Estimated by a model fitted to DFT

wurtzite GaN (P6_3mc), complex formed by Hf incorporated on the Ga sublattice and Li incorporated on the Ga sublattice
functional: ML-HSE06
complex binding energy (> 0 is attractive) for (Hf_Ga–Li_Ga)^{×} from Hf_Ga^{•} + Li_Ga′: 0.75 eV

cubic Mg1 O1 (Fm-3m), complex formed by C incorporated on the Mg sublattice and N at an interstitial site
functional: ML-estimated HSE06
complex binding energy (> 0 is attractive) for neutral pair from neutral constituents: 4.4 eV